# Neural-network predictions

[ML-r²SCAN+rVV10] CH4MoN2O4 (space group #13): electron density-of-states effective mass = 7 m_0
[ML-r²SCAN+U] Co1 Li1 O1 Pa1 Se3 (space group #74): electron density-of-states effective mass = 5 m_0
[ML-r²SCAN+U] K4 O7 V2 (space group #5): electron density-of-states effective mass = 10 m_0
[ML-r²SCAN+U] Cs1 Ge1 O4 Sm1 (space group #74): electron density-of-states effective mass = 0.4 m_0